These calculated values have been blurred a little, so none is exact

The N_O-Y_Al pair in α-Al2O3 [R-3c] was studied in approximate HSE06 (remark: the host may rearrange around N_O–Y_Al(+3)), where its +3/+1 charge-state transition energy above the VBM equals 1.11 eV.

Al on the Ti site in anatase TiO2 was studied in approximate HSE06 (remark: the host may rearrange around Al_Ti(+1)), where its +1/0 level below the conduction band minimum equals 3.13 eV.

Substitutional magnesium on the zirconium sublattice in m-ZrO2 was studied in approximate HSE06 (remark: the host may rearrange around Mg_Zr(+2); the host may rearrange around Mg_Zr(+1)), where its transition level for +2/+1 relative to the VBM equals 0.11 eV.

Within approximate HSE06, a nearest-neighbor pair of tin replacing an indium atom and nitrogen on the oxygen site in cubic In2O3 (remark: N_O–Sn_In(+5) has rearranged away from the named sites; the host may rearrange around N_O–Sn_In(+5); N_O–Sn_In(+5) may not be converged; the host may rearrange around N_O–Sn_In(+3)) is found to have a location of ε(+5/+3) above the valence band edge of 0.76 eV.